# A fitted model's guesses

Crystal	Symmetry	Case	Method	Remark	Result
Hf3Sc2NbCr3Ge	P4/mbm	-	ML-r2SCAN meta-GGA	-	E_f -0.09 eV/atom
RbBr	Fm-3m, No. 225	-	ML-r²SCAN+rVV10	-	electron effective mass 0.37 m_e
PbHfxSn1−xO3 (x = 0.25)/SrZrxSn1−xO3 (x = 0.5), pseudomorphic on KNb0.75Sb0.25O3(001)	-	-	an ML model of a dielectric-dependent hybrid + spin-orbit coupling	this method failed a lab check	band offset CBM(second layer) − CBM(first layer) 2.37 eV
Zn2CuB2	C2/m, No. 12	-	ML-r2SCAN meta-GGA	-	estimated E_gap 0.00 eV
Zr3Zn2Sn3	P63/mcm, No. 193	-	ML-r2SCAN meta-GGA	-	E_f -0.40 eV/atom
Rb2SrP2O7	C2/c, No. 15	-	ML-r²SCAN+U, with HSE06's ε∞	-	static k value 7.1
Cr2MnSi	Immm, No. 71	-	ML-r2SCAN meta-GGA	-	bulk modulus 182 GPa
Cu3W on an a-ZrO2 substrate, interfacial oxygen 4.5 nm⁻²	-	-	ML-r2SCAN meta-GGA	a learned potential made the glass; this method failed a lab check	eWF 4.59 eV
In0.125Ga0.875As0.25Sb0.75/Al0.125Ga0.875As0.0625Sb0.9375, pseudomorphic on GaSb(001)	-	-	ML-HSE06 + spin-orbit coupling	this method failed a lab check	band offset VBM(first layer) − VBM(second layer) 0.02 eV
Ti2AgIn3	P4/mmm, No. 123	-	ML-r2SCAN meta-GGA	-	electron-phonon resistivity at 300 K 26.9 μΩ-cm
GeS2	P21/c, No. 14	Se_Ge center	ML-r²SCAN+rVV10 with HSE06 band edges	further charges may be stable	E(0/-) - E_VBM 2.49 eV
Pt2Ge contact to c-BN (001)	-	-	ML-r²SCAN with HSE06 band edges	this method failed a lab check	n-type Schottky barrier 3.34 eV
ZrCu5 contact to InAlP2 (001)	-	-	ML-r2SCAN meta-GGA	-	interface energy 0.20 J m-2
Be7SiN6	C222, No. 21	-	ML-r2SCAN meta-GGA	-	clamped-ion dielectric permittivity ε(∞) 4.40
Ho3InN	Pm-3m	(210) surface	ML-r2SCAN meta-GGA	-	surface formation energy 1.54 J m-2
CaZn6Cu3TePd	Amm2, No. 38	-	ML-r2SCAN meta-GGA	-	shear elastic modulus 30.8 GPa
Zr2TaTe2As4	P-3m1	-	ML-r2SCAN meta-GGA	-	plasma energy 3.16 eV
YScNiCu	F-43m, No. 216	-	ML-r2SCAN meta-GGA	-	plasma energy 5.29 eV
P63/mmc Ti2AlC(0001) on R-3c InF3(01-12)	-	-	ML-r²SCAN+rVV10 with HSE06 band edges	this method failed a lab check	n-type Schottky barrier 0.07 eV
Lu6ZrPb12O23	Cc	-	ML-r²SCAN0	-	static k value 18.9
orthorhombic Si2N2O (110) covered by paraelectric BaAl2O4 (0001)	-	-	ML-r²SCAN+rVV10	this method failed a lab check	work of separation per unit area 2.91 J m-2
Cs2SnH6	Fm-3m	-	ML-r2SCAN meta-GGA	-	electron effective mass 0.42 m_e
Cd (0001) deposited on calcium hexaboride-type LaB6 (111)	-	-	ML-r²SCAN+rVV10	this method failed a lab check	interface separation energy 0.88 J m-2
Nd2Zr3N3	P2/c, No. 13	V_Nd× center, neodymium-rich environment	ML-r2SCAN meta-GGA	-	defect formation energy 3.05 eV